README: all listed values are machine-learned estimates of what the stated method would give and should not be cited as calculations or measurements. Some random noise has been added.

The table lists the estimated DFT-HSE06 pair binding energy (neutral pair from neutral constituents, isolated defects minus complex) for substitutional W complexed with substitutional P in Si as 1.8 eV.
Using estimated DFT-HSE06, we find that the pair binding energy for neutral pair from neutral constituents (> 0 is attractive) for carbon substituting for oxygen neighboring hafnium substituting for scandium in cubic Sc₂O₃ is 2.66 eV.
Using estimated DFT-HSE06, we find that the binding energy for neutral pair from neutral constituents (isolated defects minus complex) for vanadium on Ge's site next to interstitial Zr in diamond-cubic Ge (Fd-3m) is about 1.8 eV.
According to estimated DFT-r2SCAN, the best-site segregation energy (interface minus semiconductor interior) for an interface between Pt and SiGe (001) containing boron occupying one Si site (remark: an idealized interface) equals about 0.11 eV.
Within estimated DFT-r2SCAN, the bulk-to-interface transfer energy (dopant energy at the best interface site minus that in the semiconductor) for the Sc_i defect at an interface site in the CaGe/Si (110) stack (remark: an idealized interface) comes to -1.9 eV.
Estimated DFT-HSE06 puts the binding energy of the complex for neutral defects (isolated defects minus complex) for As on Si's site next to interstitial Mo in diamond cubic Si (Fd-3m) at 0.3 eV.
